Surrogate-model predictions

Formula; Theory; Remark; Work of separation [J/m2]
I4/mmm TiAl3(001) on Pm-3m LiTl(100); surrogate r2SCAN+rVV10; -; 1.8
Fe(110) on Li2CO3(001) (zabuyelite structure); surrogate r2SCAN+rVV10; this method failed a lab check: a work of adhesion's change between two substrates; 0.6
P63/m Ti3Se4(10-10) on F-43m BeSe(110); surrogate r2SCAN+rVV10; this method failed a lab check: work of separation; 1
tetragonal Nb₅Si₃(100)/orthorhombic CdP₂(010) junction; surrogate r2SCAN+rVV10; this method failed a lab check: work of separation; 2.2
TiSi₂(001) [Fddd]/trigonal AlPO₄(0001) junction; surrogate r2SCAN+rVV10; this method failed a lab check: work of separation; 1.8
orthorhombic ScGe(010)/cubic CoCr₂O₄(110) junction; surrogate r2SCAN+rVV10; this method failed a lab check: work of separation; 2.3
hexagonal Re(0001)/rhombohedral Bi₂Te₃(0001) junction; surrogate r2SCAN+rVV10; this method failed a lab check: work of separation; 1.6
A15 Nb₃Au(111)/body-centered cubic Nb(110) junction; surrogate r2SCAN+rVV10; -; 4
cubic SrMg(100)/orthorhombic AlTaO₄(010) junction; surrogate r2SCAN+rVV10; this method failed a lab check: work of separation; 1.2
interface between Re(0001) and Sc-terminated ScB₂(112̄1); surrogate r2SCAN+rVV10; this method has passed no lab check, and failed one on pairs that react; 3
tetragonal ZrS(001)/cubic GaP(100) junction; surrogate r2SCAN+rVV10; this method failed a lab check: work of separation; 0.4
cubic ScAl₃(100)/hexagonal KSnAs(101̄0) junction; surrogate r2SCAN+rVV10; this method failed a lab check: work of separation; 1.1
P-3m1 Ni2In3(01-11) on Pm-3m RuAl(100); surrogate r2SCAN+rVV10; -; 4.2
rhombohedral perovskite LaCuO₃(011̄2)/orthorhombic Sr₂Sn(001) junction; surrogate r2SCAN+rVV10; this method failed a lab check: work of separation; 3.8
6H SiC(0001)A/trigonal MgO₂H₂(0001) junction; surrogate r2SCAN+rVV10; -; 0.5
interface between Cu₃Au(111) and Y₂Si₂O₇(111); surrogate r2SCAN+rVV10; this method failed a lab check: a work of adhesion's change between two substrates; 0.8
Fm-3m Pt(111) on P-31c Ti3O(10-11); surrogate r2SCAN+rVV10; -; 5.9
Pm-3m VIr3(100) on I-4 ZnAl2Te4(100); surrogate r2SCAN+rVV10; this method failed a lab check: work of separation; 2.5
body-centered cubic W(110)/orthorhombic Cu₂SnTe₃(010) junction; surrogate r2SCAN+rVV10; -; 2.2
Cu3Au(111) on In2O3(01−12) (corundum structure); surrogate r2SCAN+rVV10; this method failed a lab check: a work of adhesion's change between two substrates; 1.6
B2 TbZn(110)/tetragonal ZrS(001) junction; surrogate r2SCAN+rVV10; -; 1.7
rhombohedral KLaTe₂(0001)/β-Li₃Sb(111) junction; surrogate r2SCAN+rVV10; -; 0.6
tetragonal NbAs(103)/cubic Si(111) junction; surrogate r2SCAN+rVV10; this method failed a lab check: work of separation; 2
cubic CaO(100)/tetragonal Cu₂CdSnS₄(001) junction; surrogate r2SCAN+rVV10; -; 0.6